Machine-learning estimates, not calculations

formula & case & method & binding energy Eb (energy cost of separating the pair) for neutral defects [eV] \\
\hline
monoclinic hafnium oxide & complex formed by F replacing O and Cd replacing Hf & surrogate HSE06 & 5.16 \\